Estimates, from a fitted model

For each compound: ML-estimated optical refractive index; ML-estimated band gap [eV]; ML-estimated thermal conductivity [W m⁻¹ K⁻¹]; ML-estimated bulk modulus [GPa]; ML-estimated dielectric constant
Li6SbS5I: 2.12 2.6 1.14 27 9.6
Ba0.2Pb0.8O (barium lead oxide): 2.42 2.6 1.49 31 18.7
Co2(SO4)3: 1.77 2.7 3.92 50 7.4
SiSnO3: 2.03 3.4 9.8 27 8.5
CaGe2K2O6: 1.65 5.0 2.25 63 8.1
TiSi3ZnO9: 1.75 4.6 4.13 140 7.9
LiBrO3: 1.71 5.7 1.43 30 6.6
Lu2MgS2O14H12: 1.59 6.8 1.35 47 6.8